Every entry in this file is a machine-learned estimate of what the listed functional would return, not a calculated or measured result. Some random noise has been added.

Our ML-predicted HSE06 estimate of the complex binding energy (sum of the two neutral formation energies minus that of the neutral pair) for one Pt atom in place of a host Si atom as a nearest neighbour of one P atom in place of a host Ge atom in SiGe (F-43m) is 1.4 eV.
We report the ML-predicted HSE06 total binding energy (fully separated minus clustered, neutral charge states throughout) for the vacancy-centred InBeV cluster in germanium as 1.9 eV.
For one F atom in an interstitial position immediately neighbouring the N interstitial in crystalline InGaZnO4, with Ga and Zn ordered in rows, ML-predicted HSE06 gives the defect-pair binding energy (all species neutral, positive for attraction) as 2.2 eV.
Density functional theory with ML-predicted HSE06 puts the pair binding energy for the nearest-neighbour pair of an interstitial Nb atom and the Br_Si substitutional defect in SiGe, ordered as zinc blende (the real alloy is random) (remark: all defects neutral) at 1.87 eV.
Using ML-predicted r2SCAN, we find that the segregation energy per atom (most stable interface position minus a position inside the semiconductor) for YSi on SiGe(001) with the Ti interstitial at the interface (remark: an idealized interface) is -1.8 eV.
Next is a layer of CuAu(101) on a substrate of monoclinic tungsten trioxide-type WO3(001) with P at a coverage of 0.38 ML sandwiched between them (remark: this method failed a lab check: a work of adhesion's change between two substrates), where ML-predicted r2SCAN+rVV10 puts the relaxed work of separation at 0.65 J/m².
ML-predicted HSE06 binding energy (neutral pair relative to its separate neutral parts, positive if bound) for one Cu atom in an interstitial position immediately neighbouring S on the C sublattice in C: 1.5 eV.
Modelling substitutional Sn on the Ge site immediately neighbouring one Cu atom in an interstitial position in SiGe, ordered as zinc blende (the real alloy is random) with ML-predicted HSE06, one finds that the binding energy (energy released when two neutral defects form a neutral pair) is 0.1 eV.
[ML-predicted HSE06] The pair dissociation energy (energy needed to split the neutral pair into isolated neutral defects) for Cl on the C sublattice adjacent to one Mn atom in an interstitial position in SiC (P63mc) is 1.55 eV.
The ML-predicted HSE06 functional places the pair binding strength (energy by which the neutral pair lies below its separate neutral constituents) for an extra O atom between lattice sites immediately neighbouring the vanadium-on-Ge substitution in GeO2 (P3121) at 3.5 eV.
Note that the ML-predicted HSE06 pairing energy (isolated neutral defects minus neutral pair, positive if bound) for the nearest-neighbour pair of Cd occupying one Si site and Bi substituting for Si in SiGe, ordered as zinc blende (the real alloy is random) is about 1.2 eV.
